All values below are estimates from a machine-learned model of what the named method would give, not calculations or measurements. Some random noise has been added.

Note on the first-neighbour pair formed by one Ni atom in place of a host Mo atom and Ni substituting for Mo in monolayer MoS2: neutral binding energy (referenced to the two isolated neutral defects, positive if pairing is favoured) with ML-estimated HSE06 is 1.5 eV.
According to ML-estimated HSE06, the defect-pair binding energy for the N_i defect immediately neighbouring Mg on the Zn sublattice in ZnS (F-43m) (remark: all defects neutral) equals 0.86 eV.
Result for a vacancy left by a missing S atom adjacent to Sr occupying one Mo site in bulk 2H-MoS2 (remark: all defects neutral), ML-estimated HSE06 level, defect-pair binding energy: 2.9 eV.
If you need the neutral-pair binding energy (positive when the pair is more stable than its separate neutral parts) for the nearest-neighbour configuration of a single Ta interstitial and an extra vanadium atom between lattice sites in Al2O3 (R-3c), ML-estimated HSE06 gives 1.0 eV.
In the case of a single Li atom replacing Zn in the first coordination shell of the C_i defect in ZnO (P63mc), the pair binding energy (energy of the isolated neutral defects minus that of the neutral pair) from ML-estimated HSE06 is 2.0 eV.
